Crystal; Symmetry; Functional; Permittivity at 633 nm (ε1)
Zr3Mn3Ge2Sb; P-62m; ML-DFT (r2SCAN); 3
La2ScPd2; P4/mbm; ML-DFT (r2SCAN); -5
Pd7Y3Ge4; C2/m; ML-DFT (r2SCAN); 0
BaSi11Zn; Ama2; ML-DFT (r2SCAN); 17
La6SbAs2P3; C2/m; ML-DFT (r2SCAN); 8
ZnPb3As4; R3m; ML-r2SCAN+rVV10; 10
Zn2Rh4FeSi; P4/mmm; ML-DFT (r2SCAN); 6
PtRh3Ca2Sb4; P-4m2; ML-DFT (r2SCAN); -5
Ga4AgPt3Ba2; P-4m2; ML-DFT (r2SCAN); -9
GaZn2Co9; P4/mmm; ML-DFT (r2SCAN); -10
Al2Rh6B; Fm-3m; ML-DFT (r2SCAN); -4
CuV2Ti7Ge4Se12; R-3m; ML-DFT (r2SCAN); 8
Ir2MgY3; P4/mmm; ML-DFT (r2SCAN); -4
Cu2Mg3Ba; P6/mmm; ML-DFT (r2SCAN); -14
Ni7B3; P63mc; ML-DFT (r2SCAN); -5
VRuNiSc; F-43m; ML-DFT (r2SCAN); 3
Mg2Ag7; Fmm2; ML-DFT (r2SCAN); -19
Ho6Ir2In; C2/m; ML-DFT (r2SCAN); -1
SnY4PSe2; P2/m; ML-r2SCAN+rVV10; 5
Zr3Pd2Mg9; Immm; ML-DFT (r2SCAN); -6
ZnSb; C2/m; ML-r2SCAN+rVV10; 13
IrNiIn26; P1; ML-DFT (r2SCAN); -29
Rh4ZrSc3; R-3m; ML-DFT (r2SCAN); -3
Ga2ZnNi8; C2/m; ML-DFT (r2SCAN); -9
Hg6Zr3Mn; C2/m; ML-DFT (r2SCAN); 1
Cr2AlAg2S6; C2/m; ML-DFT (r2SCAN); 8
Mn4Ga15Ni5Rh16; P4/mmm; ML-DFT (r2SCAN); 1
Rh4Ca2GeAs3; P-4m2; ML-DFT (r2SCAN); -6
Ga3Rh2La; P6/mmm; ML-DFT (r2SCAN); -2
Hf2TmSc3; R-3m; ML-DFT (r2SCAN); 1
Tl4V8C3N; P-3m1; ML-DFT (r2SCAN); 2
Zr2Mg2Li2B5; R3m; ML-DFT (r2SCAN); -1